ML-r2SCAN+rVV10 predicts that orthorhombic Ag2BBaSe4 (space group I222) has a minimum unscreened plasma frequency of 1.9 eV. ML-DFT-r2SCAN predicts that orthorhombic CaCr5Ge2 (space group Immm) has a minimum unscreened plasma frequency of 1.5 eV. ML-DFT-r2SCAN gives monoclinic Au4In2Sr3 (space group C2/m) a minimum unscreened plasma frequency of 2.8 eV. ML-DFT-r2SCAN gives hexagonal C2SnV6 (space group P6_3/m) a minimum unscreened plasma frequency of 1.6 eV.